ML estimates for known or invented materials.

La₆AsTa₃Te₂ (space group C2/m) by ML-r²SCAN+rVV10 → bulk modulus 60 GPa
Ti₄FeRu₃ intermetallic (space group Pmmm) by ML-r2SCAN → plasma frequency 4.07 eV
lithium aluminum molybdate (LiAlMo₂O₈) (space group C2/c), temperature: 300 K by ML-r2SCAN → isotopically pure lattice thermal conductivity 1.67 W/(m K)
Na₃AlGaRhO₆ (space group P2₁2₁2) by ML-HSE06 → predicted band gap 3.99 eV